Learned estimates of DFT results for real and hypothetical materials (not calculations):

When Li6CuW2O10 (lithium copper tungsten oxide) in I4 is calculated with ML-r²SCAN+U, the energy separation to the next conduction band of the same spin is 1.8 eV.

We ran ML-r²SCAN+U on RbU(SeO4)2 in P63/mmc and found that its energy separation to the next conduction band of the same spin is 0.0 eV.

We ran ML-r²SCAN+U on Ca2CrO4 in P21/c and found that its energy separation to the next conduction band of the same spin is 0.0 eV.

We ran ML-r²SCAN+U on FeCoRhBr6F3 in Pc and found that its energy separation to the next conduction band of the same spin is 0.0 eV.

We ran ML-r²SCAN+U on SrLaMnCrO6 in P-1 and found that its energy separation to the next conduction band of the same spin is 0.1 eV.

When PbFe3(PO4)(TeO4)(OH)6 in R3m is calculated with ML-r²SCAN+U, the energy separation to the next conduction band of the same spin is 0.0 eV.

When FrRu2F5 (francium ruthenium fluoride) in Imma is calculated with ML-r2SCAN meta-GGA, the energy separation to the next conduction band of the same spin is 0.1 eV.

We ran ML-r²SCAN+U on Mo3U2V(PO4)6 in R3 and found that its energy separation to the next conduction band of the same spin is 0.0 eV.

We ran ML-r²SCAN+U on CeHfO3Br in C2/m and found that its energy separation to the next conduction band of the same spin is 0.0 eV.

When C12H8GeCuN8O4 in C2/c is calculated with ML-r²SCAN+rVV10, the energy separation to the next conduction band of the same spin is 0.0 eV.

We ran ML-r²SCAN+U+rVV10 on MgFe4PdO9 (magnesium iron palladium oxide) in R3c and found that its energy separation to the next conduction band of the same spin is 0.1 eV.

We ran ML-r²SCAN+U on CsCrNb2O7 in P2/c and found that its energy separation to the next conduction band of the same spin is 0.0 eV.

When Pb2CuTcO8 (lead copper technetium oxide) in C222 is calculated with ML-r²SCAN+U, the energy separation to the next conduction band of the same spin is 0.3 eV.

When Ca2VCl6 (calcium vanadium chloride) in P21/c is calculated with ML-r²SCAN+U+rVV10, the energy separation to the next conduction band of the same spin is 0.0 eV.

When Rb2U(PO4)2 in P-3m1 is calculated with ML-r²SCAN+U, the energy separation to the next conduction band of the same spin is 0.1 eV.

When Li6Fe2CoF12 (lithium iron cobalt fluoride) in P31m is calculated with ML-r²SCAN+U, the energy separation to the next conduction band of the same spin is 0.1 eV.

We ran ML-r2SCAN meta-GGA on CuTi2O5 in C2/c and found that its energy separation to the next conduction band of the same spin is 0.1 eV.

We ran ML-r²SCAN+U on MnRhF6 (manganese rhodium fluoride) in P-1 and found that its energy separation to the next conduction band of the same spin is 1.1 eV.

We ran ML-r²SCAN+U on Mg4Mn9S13 in R3m and found that its energy separation to the next conduction band of the same spin is 0.0 eV.

We ran ML-r2SCAN meta-GGA on BaOsOF4 in Pbcm and found that its energy separation to the next conduction band of the same spin is 0.0 eV.

We ran ML-r²SCAN+U on SrMn2Al4O11 (strontium manganese aluminum oxide) in Cc and found that its energy separation to the next conduction band of the same spin is 0.0 eV.

We ran ML-r²SCAN+rVV10 on MnInSe2Br in Pnma and found that its energy separation to the next conduction band of the same spin is 0.2 eV.

We ran ML-r²SCAN+U+rVV10 on LaMnF6 (lanthanum manganese fluoride) in Cmcm and found that its energy separation to the next conduction band of the same spin is 1.3 eV.

When IrSF in C2/m is calculated with ML-r²SCAN+rVV10, the energy separation to the next conduction band of the same spin is 0.2 eV.